# Approximate values from a learned model for real and hypothetical materials

| Formula | Space group | System | Method | κ$_{lat}$ without phonon-isotope scattering [W m-1 K-1] |
|---|---|---|---|---|
| ThIrBi | F-43m | at 300 K | ML-r²SCAN | 4.5 |